## Fr4HfZrCu6F24 in P-1
ML-HSE06 results
RI: 1.529

## Ag6PdF8 in P-31m
ML-PBEsol+U results
RI: 2.07

## Ag2ZnGeSe2S2 in Pmn2_1
ML-r2SCANh, of the electrons alone, at long wavelengths results
RI: 2.53

## Co2MnTi2O8 in Pmn2_1
ML-HSE06, on the structure from r2SCAN+U, of the electrons alone, at long wavelengths results
RI: 2.34